Machine-learning estimates for real and hypothetical materials.

Pd (001)–Ta<sub>2</sub>O<sub>5</sub> (100) (B-type pentoxide structure) interface by ML-r²SCAN+rVV10 with HSE06 band edges → electron barrier height 1.10 eV
Na (110)–Hf-ended SrHfO<sub>3</sub> (010) (orthorhombic perovskite structure) interface by ML-r²SCAN+rVV10 with HSE06 band edges → electron barrier height 0.89 eV
TiN(001) on SiC(10−10) (4H structure) by ML-r²SCAN+rVV10 with HSE06 band edges → electron barrier height 1.59 eV
Bi (0001)–La-ended La<sub>2</sub>SiO<sub>5</sub> (010) (X1 oxyorthosilicate structure) interface by ML-r²SCAN+rVV10 with HSE06 band edges → electron barrier height 2.87 eV
Al<sub>3</sub>Sc (111)–Al<sub>2</sub>SiO<sub>5</sub> (001) (andalusite structure) interface by ML-r²SCAN+rVV10 with HSE06 band edges → electron barrier height 3.00 eV
Re (0001)–Si<sub>3</sub>N<sub>4</sub> (10−10) (α-silicon nitride structure) interface by ML-r²SCAN+rVV10 with HSE06 band edges → electron barrier height 3.90 eV
CuAu(101) on SiO2(111) (α-cristobalite structure) by ML-r²SCAN+rVV10 with HSE06 band edges → electron barrier height 5.07 eV
Pt3Sn(111) on BaO-ended BaZrO3(001) (cubic perovskite structure) by ML-r²SCAN+rVV10 with HSE06 band edges → electron barrier height 2.23 eV
Co (0001)–Ca-ended CaSnO<sub>3</sub> (010) (orthorhombic perovskite structure) interface by ML-r²SCAN+rVV10 with HSE06 band edges → electron barrier height 0.52 eV
Rh (001)–SrSnO<sub>3</sub> (001) (orthorhombic perovskite structure) interface by ML-r²SCAN+rVV10 with HSE06 band edges → electron barrier height 0.61 eV
RuAl (110)–YF<sub>3</sub> (010) (β-YF3 structure) interface by ML-r²SCAN+rVV10 with HSE06 band edges → electron barrier height 3.68 eV
Pd (111)–Sb<sub>2</sub>O<sub>3</sub> (100) (valentinite structure) interface by ML-r²SCAN+rVV10 with HSE06 band edges → electron barrier height 1.61 eV
Al (111)–Si<sub>2</sub>N<sub>2</sub>O (110) (sinoite structure) interface by ML-r²SCAN+rVV10 with HSE06 band edges → electron barrier height 3.76 eV
Mo (110)–YF<sub>3</sub> (010) (β-YF3 structure) interface by ML-r²SCAN+rVV10 with HSE06 band edges → electron barrier height 3.44 eV
Zn (0001)–HfO<sub>2</sub> (001) (tetragonal zirconia structure) interface by ML-r²SCAN+rVV10 with HSE06 band edges → electron barrier height 1.29 eV
Cu<sub>3</sub>Au (111)–YF<sub>3</sub> (111) (β-YF3 structure) interface by ML-r²SCAN+rVV10 with HSE06 band edges → electron barrier height 4.40 eV
Rh(001) on BiOCl(001) (matlockite structure) by ML-r²SCAN+rVV10 with HSE06 band edges → electron barrier height 0.06 eV
Bi(0001) on Bi2O3(−101) (bismite structure) by ML-r²SCAN+rVV10 with HSE06 band edges → electron barrier height 1.67 eV
Tl (0001)–YAlO<sub>3</sub> (100) (orthorhombic perovskite structure) interface by ML-r²SCAN+rVV10 with HSE06 band edges → electron barrier height 2.99 eV
Ga (010)–LiTaO<sub>3</sub> (10−10) (lithium niobate structure) interface by ML-r²SCAN+rVV10 with HSE06 band edges → electron barrier height 1.08 eV
Ag(001) on La2SiO5(−101) (X1 oxyorthosilicate structure) by ML-r²SCAN+rVV10 with HSE06 band edges → electron barrier height 2.81 eV
W(110) on ZrO2(100) (polar orthorhombic hafnia structure) by ML-r²SCAN+rVV10 with HSE06 band edges → electron barrier height 1.47 eV
La (111)–Ca-ended CaZrO<sub>3</sub> (010) (orthorhombic perovskite structure) interface by ML-r²SCAN+rVV10 with HSE06 band edges → electron barrier height 0.84 eV
Pt (111)–BaO-ended BaTiO<sub>3</sub> (001) (cubic perovskite structure) interface by ML-r²SCAN+rVV10 with HSE06 band edges → electron barrier height 2.60 eV